* a-Hf0.31Sr0.26Nb0.25Al0.18O1.78: ML-r²SCAN+rVV10 (remark: a learned potential made the glass) ΔE_form -3.35 eV atom⁻¹